ML-r2SCAN predicts that Nb14Ni6Sb9 (R-3m) has a minimum unscreened plasma frequency of 1.40 eV.
ML-r2SCAN predicts that the Y-Au-Sn compound YAu<sub>2</sub>Sn (P6<sub>3</sub>/mmc) has a minimum unscreened plasma frequency of 3.38 eV.
ML-r2SCAN predicts that Mg2OF (Imma) has a minimum unscreened plasma frequency of 1.20 eV.
ML-r²SCAN+rVV10 gives Pt3GeSe5 (P-1) a minimum unscreened plasma frequency of 0.99 eV.